Estimates for ideal, clean interfaces

SrGa4O7(100) (C2/c)/thallium(III) fluoride (010) (Pnma) interface by ML-predicted r2SCAN+rVV10 => ideal work of separation 1.12 J/m^2
PaIr3(110) (Pm-3m)/TaNi2(110) (I4/mmm) interface by ML-predicted r2SCAN+rVV10 => ideal work of separation 5.39 J/m^2
TaNi3(010) (Pmmn)/TmTl(110) (Pm-3m) interface by ML-predicted r2SCAN+rVV10 => ideal work of separation 3.5 J/m^2
Pd3Sn(111) (Pm-3m)/disilicon dinitride oxide (010) (Cmc21) interface by ML-predicted r2SCAN+rVV10 (remark: this method failed a lab check: work of separation) => ideal work of separation 1.68 J/m^2